ML-r2SCAN gives the CdFHO(100) surface (No. 62) (from the bulk band edges) an IP of 6.9 eV. ML-r2SCAN gives the Ac₄LaO₁₂Sc₃(11̄2) surface (No. 2) (from the bulk band edges) an IP of 5.7 eV. ML-r²SCAN+rVV10 predicts that the PS₂(111) surface (No. 12) (from the bulk band edges) has an IP of 5.4 eV. ML-r²SCAN+U predicts that the (0001) surface of SrScMnCoO5 (P-6m2) (from the bulk band edges) has an IP of 2.9 eV. ML-r2SCAN predicts that the (131) surface of K12GdTeAu9I4 (Pccm) (from the bulk band edges) has an IP of 3.3 eV. ML-r2SCAN gives the (100) surface of SiB3O6 (Pa-3) (from the bulk band edges) an IP of 8.0 eV. ML-HSE06 predicts that the GaO₅PrTi(112̄) surface (No. 15) (from the bulk band edges) (remark: 4f levels left out) has an IP of 7.7 eV. ML-r2SCAN gives the F₆HfPd(0001) surface (No. 148) (from the bulk band edges) an IP of 8.5 eV. ML-r2SCAN predicts that the Li₁₀Mg₃N₁₀Zn₇(031) surface (No. 21) (from the bulk band edges) has an IP of 3.6 eV. ML-r2SCAN predicts that the CaSe₅Zn₄(1110) surface (No. 119) (from the bulk band edges) has an IP of 5.7 eV. ML-r²SCAN+U gives the (10-10) surface of Ba3ZnRu2O9 (P63/mmc) (from the bulk band edges) an IP of 4.3 eV. ML-r2SCAN predicts that the GeSi₅(110) surface (No. 55) (from the bulk band edges) has an IP of 5.0 eV.